{"compound": "melt-quenched amorphous Al0.46Si0.27Y0.23Ti0.04O1.655", "method": "an ML model of a learned potential", "density (d) [g/cm³]": 3.31}
{"compound": "melt-quenched amorphous Ga0.16Ge0.25As0.26S0.33", "method": "an ML model of a learned potential", "density (d) [g/cm³]": 4.07}
{"compound": "melt-quenched amorphous Ge0.38Si0.27S0.35", "method": "an ML model of a learned potential", "density (d) [g/cm³]": 3.17}
{"compound": "amorphous As19Sb23Ga5Se53", "method": "an ML model of a learned potential", "density (d) [g/cm³]": 4.90}
{"compound": "melt-quenched amorphous Si0.44Al0.39Ta0.17O1.89", "method": "an ML model of a learned potential", "density (d) [g/cm³]": 3.33}
{"compound": "melt-quenched amorphous Ge0.38As0.04Sb0.18S0.4", "method": "an ML model of a learned potential", "density (d) [g/cm³]": 4.15}
{"compound": "melt-quenched amorphous SiO₂-TiO₂ (molar ratio 96:4)", "method": "an ML model of a learned potential", "density (d) [g/cm³]": 2.17}
{"compound": "melt-quenched amorphous SiTiLaOxNy (Si:Ti:La = 39:39:22, O:N = 84:16)", "method": "an ML model of a learned potential", "density (d) [g/cm³]": 4.17}
{"compound": "melt-quenched amorphous GeMgOxNy (Ge:Mg = 61:39, O:N = 86:14)", "method": "an ML model of a learned potential", "density (d) [g/cm³]": 3.58}
{"compound": "melt-quenched amorphous Ga0.06Te0.85S0.09", "method": "an ML model of a learned potential", "density (d) [g/cm³]": 5.55}
{"compound": "melt-quenched amorphous Ga0.21Ge0.15As0.18Te0.19Se0.27", "method": "an ML model of a learned potential", "density (d) [g/cm³]": 4.85}
{"compound": "melt-quenched amorphous GeAlTiOxNy (Ge:Al:Ti = 50:44:6, O:N = 74:26)", "method": "an ML model of a learned potential", "density (d) [g/cm³]": 3.57}
{"compound": "melt-quenched amorphous SiAlYOxNy (Si:Al:Y = 45:39:16, O:N = 78:22)", "method": "an ML model of a learned potential", "density (d) [g/cm³]": 3.19}
{"compound": "melt-quenched amorphous Ga0.16Ge0.26As0.4Te0.18", "method": "an ML model of a learned potential", "density (d) [g/cm³]": 5.01}
{"compound": "melt-quenched amorphous YSiScOxNy (Y:Si:Sc = 51:41:8, O:N = 90:10)", "method": "an ML model of a learned potential", "density (d) [g/cm³]": 4.10}
{"compound": "amorphous Si92Sc8 oxynitride with 40% N", "method": "an ML model of a learned potential", "density (d) [g/cm³]": 2.70}